Machine-learning estimates, not calculations

Crystal  Space group  System  Functional  Result
monoclinic HfO2  P21/c  F on O's site next to interstitial Fe  estimated HSE06  Eb (neutral pair from neutral constituents, > 0 is attractive) 0.65 eV
beta-silicon carbide  -  nearest-neighbor Ni(i)–Sb(Si) pair  ML-estimated HSE06  Eb (neutral pair from neutral constituents, > 0 is attractive) 0.04 eV
corundum (aluminium oxide)  -  nearest-neighbor Na(i)–Co(i) pair  surrogate HSE06  Eb (Co(i)¹⁺ + Na(i)¹⁺ → (Co(i)-Na(i))²⁺, > 0 is attractive) -0.19 eV